Crystal & Space group & Theory & Predicted bandgap energy [eV] \\
\hline
Cu5V8 & P-3m1 & ML-DFT-r2SCAN & 0.00 \\